Estimated by a model fitted to DFT

{"compound": "theta-Al2O3", "space_group": "C2/m", "system": "first-neighbour pair formed by Sn on the Al sublattice and one C atom in an interstitial position", "method": "ML-HSE06", "remark": "shallow levels aren't counted", "energy of the +2/+1 transition below the conduction band bottom [eV]": 4.23}
{"compound": "4H-SiC", "system": "O occupying one Si site in the first coordination shell of substitutional Pt on the C site", "method": "ML-predicted HSE06", "binding energy of the +3 complex [eV]": 1.91}
{"compound": "beta-silicon nitride", "system": "tin substituting for silicon adjacent to interstitial vanadium", "method": "surrogate HSE06", "binding energy of the complex (positive means attraction) for (Sn_{Si}–vanadium_{i})^•• formed from Sn_{Si}^× + vanadium_{i}^•• [eV]": 0.18}
{"compound": "silicon", "system": "Ni_i defect paired with a single Si vacancy at nearest-neighbour distance", "method": "surrogate HSE06", "energy lowering upon pairing, v_Si(-2) + Ni_i(0) → v_Si–Ni_i(-2) [eV]": 1.5}
{"compound": "HfSiO4", "space_group": "I41/amd", "system": "+2 state of C on interstitial sites, zircon-type", "method": "ML-predicted HSE06", "rate-limiting migration barrier [eV]": 1.72}
{"compound": "bixbyite In2O3", "system": "Ga substituting for In adjacent to an empty In lattice site", "method": "ML-estimated HSE06", "remark": "shallow levels aren't counted", "0/-3 ionization level above the VBM [eV]": 2.16}
{"compound": "C-type Sc2O3", "system": "Re substituting for Sc beside a F atom occupying an O site", "method": "ML-estimated HSE06", "binding energy for E_F pinned at the conduction band's bottom [eV]": 0.78}
{"compound": "zinc-blende CdTe", "system": "substitutional I on the Te sublattice next to Mg replacing a Cd atom", "method": "ML-estimated HSE06", "binding energy with the Fermi level at the conduction band's bottom [eV]": 0.15}
{"compound": "monoclinic Ga2O3", "system": "Al at a Ga site paired with a C interstitial", "method": "ML-estimated HSE06", "binding energy of the pair in charge state +1 [eV]": -0.02}
{"compound": "C-type Y2O3", "system": "B on Y's site next to interstitial H", "method": "ML-estimated HSE06", "binding energy (positive if they attract) (between neutral defects) [eV]": 1.55}
{"compound": "2H-MoS2", "space_group": "P63/mmc", "system": "Be_Mo-Zn_Mo pair", "method": "ML-HSE06", "binding energy with the Fermi level at mid-gap [eV]": 0.38}
{"compound": "c-BN", "system": "Sn on B's site next to Zn on B's site", "method": "surrogate HSE06", "binding energy when E_F lies at mid-gap [eV]": 0.49}
{"compound": "crystalline InGaZnO4, with Ga and Zn ordered in rows", "system": "Al-on-Zn substitution directly beside Y substituting for In", "method": "ML-HSE06", "binding energy (positive if they attract) (Fermi level at mid-gap) [eV]": 0.05}
{"compound": "α-quartz SiO2", "system": "Si atom at an interstitial site beside substitutional F on the O sublattice", "method": "ML-HSE06", "remark": "shallow levels aren't counted", "transition level above valence band (+3/+1) [eV]": 1.84}
{"compound": "diamond-cubic Ge", "space_group": "Fd-3m", "system": "1NN complex of the O interstitial with Bi substituting for Ge", "method": "ML-HSE06", "binding energy of the +1 complex [eV]": 0.01}
{"compound": "rutile SnO2", "system": "1NN complex of Si substituting for O with Cr at an interstitial site", "method": "estimated HSE06", "binding energy associated with Si_O(-1) + Cr_i(+1) → Si_O–Cr_i(0) [eV]": 1.98}